{"compound": "InBAlSb₃", "space_group": "Imm2", "system": "absolute temperature 300 K", "method": "ML-r²SCAN+rVV10", "upper cut-off frequency enclosing 50% of the integrated spectral thermal conductivity κ(ω) [cm⁻¹]": 43}
{"compound": "Gd₂MgNiO₆", "space_group": "Pmc2₁", "system": "absolute temperature 300 K", "method": "ML-r2SCAN", "upper cut-off frequency enclosing 50% of the integrated spectral thermal conductivity κ(ω) [cm⁻¹]": 55}